Q: What does ML-r2SCAN give for CaLaY₂Ga₁₀ (space group I4/mmm)?
A: The mean imaginary part of the interband dielectric function from 800 to 2500 nm is 39.6.

Q: What does ML-r2SCAN give for YSn2Li2Ag (space group P3)?
A: The mean imaginary part of the interband dielectric function from 800 to 2500 nm is 21.4.

Q: What does ML-r2SCAN give for Dy4Ni13C4 (space group P-62m)?
A: The mean imaginary part of the interband dielectric function from 800 to 2500 nm is 39.3.

Task: estimate the ML-r2SCAN result for MgAg2ZnGa (space group P3m1).
Answer: mean imaginary part of the interband dielectric function from 800 to 2500 nm 14.1

Task: estimate the ML-r2SCAN result for PdPt₂Zn (space group R-3m).
Answer: mean imaginary part of the interband dielectric function from 800 to 2500 nm 41.8

Q: What does ML-r2SCAN give for Ni3RhZn4 (space group Pmmm)?
A: The mean imaginary part of the interband dielectric function from 800 to 2500 nm is 30.4.

Task: estimate the ML-r2SCAN result for La₅MnCo₈Ag₂Pd₈ (space group P6₃/mmc).
Answer: mean imaginary part of the interband dielectric function from 800 to 2500 nm 36.5

Task: estimate the ML-r2SCAN result for Mg₈Sc₂Ga₃Ge₆Au₂ (space group P-42m).
Answer: mean imaginary part of the interband dielectric function from 800 to 2500 nm 27.5